Machine-learning estimates, not calculations

Calculations on Mo migration by the interstitial mechanism in Sc2O3 (Ia-3) (bixbyite, charge +2) with surrogate r²SCAN yield a migration barrier of 2.1 eV.